These calculated values have been blurred a little, so none is exact.

For N replacing Ge or Si at the interface between Si0.5Ge0.5 and the Si(111) substrate (1.95 x 10^14 cm^-2) (remark: another sort of site lies lower; the alloy is an ordered stand-in), the energy for Ge-site substitution in the Si0.5Ge0.5 interior with respect to the main interfacial site at the approximate HSE06 level of theory is 0.24 eV.
Approximate HSE06 E(Ge site, 3rd atomic layer of Ge) − E(main interface site) for Si0.5Ge0.5 on Ge(001) with a substitutional Al impurity (Ge or Si site) at the interface (1.55 x 10^14 cm^-2) (remark: the alloy is an ordered stand-in): 0.02 eV.
For a system consisting of the Si-on-Al or Si-on-Ga substitutional defect at the interface of Al0.5Ga0.5As on (001) GaAs (1.56 x 10^14 cm^-2), the approximate r2SCAN substitutional impurity energy on the gallium site in the second atomic plane of GaAs, referenced to the principal interface site is about -0.03 eV.
The impurity energy on the Ga sublattice in the fourth atomic plane of In0.5Ga0.5As, referenced to the principal interfacial site for Mn in place of Al, Ga or In at the interface of In0.5Al0.5As on In0.5Ga0.5As(001) (1.44×10¹⁴ per cm²), according to approximate r2SCAN, is about -0.03 eV.
Estimated site energy for Ge-site substitution in the third atomic plane of Si0.75Ge0.25 (referenced to the main interfacial site) for Se in place of Ge or Si at the interface of Si on Si0.75Ge0.25(001) (1.66×10¹⁴ per cm²) (remark: the alloy is an ordered stand-in) (approximate r2SCAN): 0.0 eV.
